Properties predicted by machine learning:

Q: What does ML-r2SCAN+rVV10 with HSE06 band edges give for a RbLaO₂(0001)/AlInN₂(100) [wurtzite (11-20)] heterostructure, lattice match 3?
A: The valence offset (film less substrate) is 1.43 eV.

Q: What does ML-r2SCAN meta-GGA give for V2NiO6 [P-31m]?
A: The shear modulus is 84 GPa.

Task: estimate the ML-r2SCAN+rVV10 with HSE06 band edges result for Ru(0001) on BaO-ended BaTiO3(001) (cubic perovskite structure).
Answer: electron barrier 2.37 eV

Q: What does ML-r2SCAN+rVV10 give for Pd(111)/monolayer TiS₃?
A: The unrelaxed work of separation is 1.71 J/m².

Task: estimate the ML-r2SCAN+rVV10 result for a-Se₇₈Al₂₂ (remark: a learned potential made the glass).
Answer: density 3.99 g/cm³

Task: estimate the ML-r2SCAN and HSE06 result for Ba₂SnS₃F₂ [P4/n].
Answer: static dielectric constant 10.1

Q: What does ML-r2SCAN+rVV10 give for monolayer WSe2 on Ag(100)?
A: The unrelaxed work of separation is 0.68 J/m².

Q: What does ML-r2SCAN meta-GGA give for the (001) face of BaZn₂AlGe [P4/nmm]?
A: The work function is 1.98 eV.

Task: estimate the ML-r2SCAN+rVV10 result for Ni(001) on NbB(010) (CrB structure) (remark: this method failed a lab check).
Answer: work of separation 4.85 J/m²

Q: What does ML-r2SCAN+rVV10 give for a-Al₂O₃-SrO (molar ratio 94.2:5.8) (remark: a learned potential made the glass)?
A: The density is 3.22 g/cm³.

Q: What does ML-r2SCAN+rVV10 give for Mg(0001) on Ta₂C(0001) (anti-CdI2 structure) (remark: this method failed a lab check)?
A: The work of separation is 2.87 J/m².

Task: estimate the ML-r2SCAN with hybrid band edges result for amorphous Ta2O5 on Si3Ge (remark: a learned potential made the glass; this method failed a lab check).
Answer: electron barrier 0.79 eV

Task: estimate the ML-HSE06 hybrid DFT result for ordered Ba₀.₅Sr₀.₅CaGe₃ [Cmcm].
Answer: predicted band gap 0.00 eV

Q: What does ML-r2SCAN+rVV10 give for Gd3V3Os2O16 [Pmm2]?
A: The shear modulus is 51 GPa.

Task: estimate the ML-r2SCAN+rVV10 result for InNbO₄(110) on Zn₂SnO₄(001) [spinel (100)] (remark: this method failed a lab check).
Answer: work of separation 1.64 J/m²

Q: What does ML-r2SCAN meta-GGA give for the (001) face of ScRh₂Al [P4/mmm]?
A: The work function is 2.98 eV.